We used a machine-learned model to estimate what the named method would give for every value below; these are not calculations or measurements. Some random noise has been added.

Modelling an extra Ni atom between lattice sites at the buried interface of Ti3Rh5-covered SiGe(110) (remark: an idealized interface) with ML-predicted r2SCAN meta-GGA, one finds that the segregation energy per dopant atom is -1.50 eV.
According to ML-predicted r2SCAN meta-GGA, the solute segregation energy (energy with the dopant at its preferred interface site less that with it in the semiconductor) for interstitial Nb at the interface of lutetium (hcp) on silicon(111) (remark: an idealized interface) equals about -3.1 eV.
Entry for C at an interstitial site at the boundary between germanium(100) and a film of zirconium digermanide (remark: an idealized interface): ML-predicted r2SCAN meta-GGA dopant segregation energy (positive if the dopant prefers the semiconductor interior to every interface site) = about -3.3 eV.
Property: bulk-to-interface segregation energy; system: the ruthenium/silicon(111) interface with a single B interstitial (remark: an idealized interface); ML-predicted r2SCAN meta-GGA value: -2.7 eV.
For N on a host lattice site placed at the scandium diboride-on-silicon(100) interface (remark: an idealized interface), we find the ML-predicted r2SCAN meta-GGA segregation energy (dopant energy at the best interface site minus that inside the semiconductor) to be about -2.7 eV.
According to ML-predicted r2SCAN meta-GGA, the segregation energy per dopant atom for substitutional B on the Si site at the interface between NbNi3 (relaxed from COD 1522733) and silicon(100) (remark: an idealized interface) equals -0.3 eV.
The entry for the Pd interstitial at the plane of contact between rhodium germanide (MnP type) and SiGe(110) (remark: an idealized interface) records the ML-predicted r2SCAN meta-GGA dopant segregation energy (best interface site relative to the semiconductor interior, negative if the interface is preferred) as -1.6 eV.
For the bulk-to-interface transfer energy (dopant energy at the best interface site minus that in the semiconductor) for In substituting for Ge at the boundary between germanium(111) and a film of Hf5Ge3 (remark: an idealized interface), the ML-predicted r2SCAN meta-GGA value is -0.76 eV.
Note on Mg substituting for Ge at the boundary between germanium(100) and a film of scandium monosilicide (CrB type) (remark: an idealized interface): segregation energy (final minus initial energy as the dopant leaves the semiconductor interior for the best interface site) with ML-predicted r2SCAN meta-GGA is about -1.89 eV.
What does ML-predicted r2SCAN meta-GGA give for the segregation energy (best interface site versus semiconductor bulk, negative values favour pile-up) of interstitial Al at the tungsten digermanide/silicon(111) interface (remark: an idealized interface)? -2.7 eV.
Result for Zn on the Ge sublattice placed at the Lu5Si3-on-germanium(100) interface (remark: an idealized interface), ML-predicted r2SCAN meta-GGA level, bulk-to-interface segregation energy: -1.3 eV.
